Surrogate-model predictions

formula, space group, case, theory, remark, result
LaAlO3, R-3c, "Hf migration by the interstitial mechanism, rhombohedral, charge +4", ML-estimated HSE06, -, migration barrier 2.74 eV
beta-Si3N4, -, Ca-Sb pair (CaSi–SbSi), ML-HSE06, shallow levels aren't counted, charge-state transition level (0/1−) under the CBM 4.38 eV
monoclinic HfO2, "P21/c, No. 14", N-vacancy pair (NO–VHf), ML-predicted HSE06, shallow levels aren't counted, charge-state transition level (3+/1+) referenced to the VBM 1.93 eV
β-Ga2O3, "C2/m, No. 12", Be-O pair (Be_Ga–O_i), ML-HSE06, shallow levels aren't counted, charge-state transition level (1−/3−) under the CBM 0.31 eV
monoclinic ZrO2, -, Be-C pair (BeZr–CO), ML-estimated HSE06, -, association energy (energy cost of separating the pair) for Be_Zr′′ + C_O^{••} → (Be_Zr–C_O)^{×} 3 eV
Si, -, Au-N pair (Au_Si–N_i), ML-HSE06, -, association energy (energy cost of separating the pair) for EF = Ev + Eg/2 1.46 eV
AlAs, -, B-I pair (BAl–IAs), ML-HSE06, shallow levels aren't counted, charge-state transition level (2+/0) referenced to the VBM 1.71 eV
ZnTe, -, "Te-vacancy-assisted migration of Te-site F, charge state +1", estimated HSE06, -, migration barrier 2.02 eV